These calculated values have been blurred a little, so none is exact.

What does approximate r2SCAN give for the vacancy–solute binding energy (positive values indicate attraction) of vacancy-mediated Ni diffusion on the Cu sublattice in Cu? about 0.0 eV.
Approximate r2SCAN puts the GB segregation free energy for barium in hexagonal close-packed cobalt at 600 K at -1.1 eV.
At the approximate HSE06 level, the charge-state transition level (0/−) referenced to the VBM for F at the O position complexed with a vacancy on the O sublattice (F_O–V_O) in monoclinic ZrO2 (P21/c, monoclinic) is 4.87 eV.
For the metastable charge-state transition level (3+/2+) referenced to the VBM for In at the Sn position complexed with N at the O position (In_Sn–N_O) in tetragonal rutile SnO2, the approximate HSE06 value is 1.51 eV.
